# Learned estimates of DFT results for materials that may not exist

At the ML-r²SCAN+rVV10 level, BaMgGaGeN in P2_1/m shows a zero point energy of 39 meV/atom.

At the ML-r2SCAN level, Mo2O3(PO4)2 in P-1 shows an elastic constant (C44) of 33 GPa.

At the ML-r²SCAN and r²SCAN+rVV10 level, C13H12Br2N2OZn in P-1 shows an ionic permittivity of 1.0.

At the ML-r²SCAN+U and HSE06 level, GaCrO3 in C2/c shows a strongest infrared line's intensity of 680 km/mol.

According to ML-r2SCAN, TiMnGa in Cm has a states at the Fermi level of 0.59 per eV per atom.

At the ML-r²SCAN and r²SCAN+rVV10 level, Sr4P2O in I4/mmm shows a highest polar longitudinal frequency of 427 cm-1.

At the ML-r2SCAN level, a neutral N vacancy defect (Vac_N) in Ni6Ge5N2 in Pmmn shows a change of the net moment by a vacancy of 0.00 μB.

According to ML-r²SCAN+rVV10 shifted to the HSE06 gap, BaZnSiS4 in Ama2 has an onset of direct absorption at 10 per μm of 5.0 eV.

According to ML-r2SCAN, LaCr2 in Imma has a Debye temperature of the mean phonon frequency of 243 K.

At the ML-r2SCAN level, GePdSe in Pnma shows a net magnetic moment of 0.00 μB per atom.

According to ML-r²SCAN+rVV10 with HSE06 band edges, Cs2TeCl6(100) [Fm-3m] on a ZnAs(001) [Pbca] substrate has a conduction offset (film less substrate) of 0.0 eV.

At the ML-r2SCAN level, Au2Pd4GeSi3 in P-4m2 shows an absorption of a small sphere in water (400 to 700 nm) of 19 μm²/μm³.

According to ML-r2SCAN, TiPd2Zn in Pmmn has a states at Fermi level with spin-orbit coupling of 0.54 per eV per atom.

At the ML-r2SCAN level, Na2Pt3AgBi4 in P-4m2 shows a states at the Fermi level of 0.39 per eV per atom.

According to ML-r2SCAN, TiV4W3 in P4/mmm has a resistivity times mean free path of 6.4 ×10⁻¹⁶ Ω m².

At the ML-r2SCAN level, La12ScIn3 in P4/mmm shows a reflectance (633 nm) of 68 %.